crystal, space group, functional, interband ε2 (1.25 eV)
VPdRe2, P4/mmm, ML-r²SCAN, 50.1
rhombohedral SrRhPd2Ga4, "R-3m, rhombohedral", ML-r²SCAN, 20.5
tetragonal Nb5AgCu2, "P4bm, tetragonal", ML-r²SCAN, 38.7
tetragonal LaHoZr4ScSi3, "P-4m2, tetragonal", ML-r²SCAN, 26.9
monoclinic La2PdGa2, "C2/m, monoclinic", ML-r²SCAN, 28.6
monoclinic Fe5In2Al, "C2/m, monoclinic", ML-r²SCAN, 23.1
CaMnIrSi2, I-4m2, ML-r²SCAN, 20.5
tetragonal Mg4SiGa, "I4/mcm, tetragonal", ML-r²SCAN, 25.4
tetragonal LaY2Ag3, "P4/mmm, tetragonal", ML-r²SCAN, 15.1
tetragonal Sc4HfAs5, "P4/mmm, tetragonal", ML-r²SCAN, 10.6
monoclinic Nb3CoNi2Se8O, "P21/m, monoclinic", ML-r²SCAN+rVV10, 9.5
hexagonal Mg10Ag3Cl3, "P-62m, hexagonal", ML-r²SCAN, 29.9
hexagonal LaNi2Rh3, "P6/mmm, hexagonal", ML-r²SCAN, 47.4
orthorhombic Mg24V5ZnPd6Rh9, "Pmmm, orthorhombic", ML-r²SCAN, 32.1
CaLaPt2Sn2, P-3m1, ML-r²SCAN, 14.8
orthorhombic IrPd5Si2, "Immm, orthorhombic", ML-r²SCAN, 30.8